# Surrogate-model predictions for real and hypothetical materials (not calculations)

Task: estimate the ML-r²SCAN with HSE06 band edges result for the Hf vacancy (V(Hf)) in Ag₂HfF₆ [#189] (under the most favorable growth conditions for the defect) (remark: further charges may be stable).
Answer: formation energy with the Fermi level at midgap 0.83 eV